# Neural-network predictions for possibly hypothetical materials (not simulated directly)

| compound | space group | theory | Debye velocity [km s⁻¹] |
|---|---|---|---|
| NiCoBiO$_{4}$ | Imma, orthorhombic | ML-r2SCAN+U | 2.75 |
| Ra$_{6}$Hf$_{4}$Ti$_{2}$NbNi$_{3}$O$_{24}$ | Fmm2, orthorhombic | ML-r2SCAN+U | 3.44 |
| C28H18Eu2Cr4Cu16Se2 | P-1 | ML-r2SCAN+rVV10 | 2.87 |
| Tb2HfZn6Rh2Au | P4/mmm | ML-DFT-r2SCAN | 2.21 |
| Sr$_{3}$Ca$_{3}$Mg$_{9}$Ge$_{7}$Pd$_{2}$ | R3m, rhombohedral | ML-DFT-r2SCAN | 3.35 |
| SbHfPt2 | Fm-3m | ML-DFT-r2SCAN | 1.34 |
| Y$_{4}$CSe | P$\bar{6}$2m, hexagonal | ML-DFT-r2SCAN | 3.09 |
| CuCoF$_{3}$ | R$\bar{3}$c, rhombohedral | ML-r2SCAN+U | 2.40 |
| LaAgSb$_{2}$ | P4/nmm, tetragonal | ML-DFT-r2SCAN | 2.33 |
| NdRh2O4I | Pmc21 | ML-DFT-r2SCAN | 2.79 |
| InNi$_{3}$As$_{2}$ClO$_{2}$ | Pbam, orthorhombic | ML-r2SCAN+rVV10 | 2.30 |
| BaCaMnF$_{7}$ | P$\bar{3}$, trigonal | ML-r2SCAN+U | 2.70 |
| VPd$_{2}$Au | I4/mmm, tetragonal | ML-DFT-r2SCAN | 2.62 |
| Ta$_{3}$Si$_{5}$ | Pmmm, orthorhombic | ML-DFT-r2SCAN | 4.19 |
| YInCo$_{8}$Pd$_{2}$Au | Fmm2, orthorhombic | ML-DFT-r2SCAN | 2.56 |
| La$_{7}$Sn$_{2}$O$_{3}$ | R3m, rhombohedral | ML-DFT-r2SCAN | 2.31 |
| LaLuO$_{3}$ | R3c, rhombohedral | ML-DFT-r2SCAN | 3.10 |
| LaMg$_{11}$Ga | C2/m, monoclinic | ML-DFT-r2SCAN | 3.92 |
| V$_{2}$Cr$_{4}$Al$_{3}$Si$_{3}$ | C2/c, monoclinic | ML-DFT-r2SCAN | 5.31 |
| Ra$_{12}$Sn$_{8}$Hg$_{4}$AsP$_{2}$ | P$\bar{3}$m1, trigonal | ML-DFT-r2SCAN | 1.69 |
| Sc$_{2}$GaF$_{9}$ | P$\bar{3}$m1, trigonal | ML-DFT-r2SCAN | 4.45 |
| Rb$_{2}$La$_{2}$Ti$_{3}$O$_{10}$ | I4/mmm, tetragonal | ML-DFT-r2SCAN | 3.51 |
| CaHf3ZrSe8 | R-3m | ML-DFT-r2SCAN | 2.34 |
| YMg$_{2}$PtGa | P4/mmm, tetragonal | ML-DFT-r2SCAN | 2.45 |
| Sc$_{2}$AgGe | R$\bar{3}$m, rhombohedral | ML-DFT-r2SCAN | 2.76 |
| Au6Ge2Sb | C2/m | ML-DFT-r2SCAN | 1.181 |
| Sr2Ga3Al | Cm | ML-DFT-r2SCAN | 3.04 |
| Nb$_{3}$AlGaPd$_{3}$ | Pm$\bar{3}$, cubic | ML-DFT-r2SCAN | 3.08 |
| TaInAl$_{2}$ | I$\bar{4}$m2, tetragonal | ML-DFT-r2SCAN | 3.65 |
| YCo4Ru | F-43m | ML-DFT-r2SCAN | 2.75 |
| NaEuCu$_{2}$P$_{2}$ | P$\bar{3}$m1, trigonal | ML-DFT-r2SCAN | 3.12 |
| Mg$_{4}$NiAu$_{3}$ | P4/mmm, tetragonal | ML-DFT-r2SCAN | 2.18 |